Ba<sub>2</sub>GeAu<sub>3</sub>Cr<sub>4</sub> (space group P-4m2) by ML-r²SCAN → states at the Fermi level 0.39 per eV per atom
SrAgY<sub>2</sub> (space group R3m) by ML-r²SCAN → states at the Fermi level 0.8 per eV per atom
Ge8Sb14TeAu8 (space group Imm2, no. 44) by ML-r2SCAN+rVV10 → states at the Fermi level 0.27 per eV per atom
Th<sub>4</sub>Ti<sub>8</sub>VC<sub>6</sub>N<sub>2</sub>O<sub>3</sub> (space group P2/m) by ML-r2SCAN+U → states at the Fermi level 0.38 per eV per atom